Approximate values from a learned model for known or invented materials (not calculations):

* MgErON (space group Pca21): ML-r2SCAN mean lattice thermal conductivity with one isotope of each element at 300 K by the Boltzmann equation in r2SCAN 18.4 W/(m K)
* ordered Mg0.6Zn0.4Mn2GaO6 (space group No. 129): ML-HSE06 mean electron mass 1.21 m_e
* Be4SiC3(116) slab (space group No. 119): ML-r2SCAN ionization energy 4.33 eV
* Na3Li3HgI8 (space group No. 166): ML-r²SCAN+rVV10 mean electron mass 0.45 m_e